Provenance: each value below was estimated by a machine-learned model emulating the named method, and none was calculated or measured. Some random noise has been added.

Result for NiAl(110) bonded to NiSi(111) with B at an areal density of 2.6 nm^-2 in between (remark: not checked against measurements), surrogate r²SCAN level, interfacial work of separation (both surfaces relaxed, impurity retained by the one that binds it more strongly): 2.7 J/m².
We report the surrogate r²SCAN relaxed work of adhesion for the Pb(111)/baddeleyite-type ZrO₂(-111) boundary decorated with 0.42 ML of S (remark: not checked against measurements) as 0.6 J/m².
The table lists the surrogate r²SCAN relaxed film-substrate work of separation for a film of CuPd(110) on ZnGa₂O₄(001) with 4.3e14 atoms/cm² of Ti at the interface (remark: not checked against measurements) as about 2.9 J/m².
Next is a layer of Cu(111) on a substrate of TaSi₂(0001) with an amount of C equivalent to 1/2 ML sandwiched between them (remark: not checked against measurements), where surrogate r²SCAN puts the work of separation (relaxed, with the impurity staying on whichever surface gives the lower energy) at about 1.9 J/m².
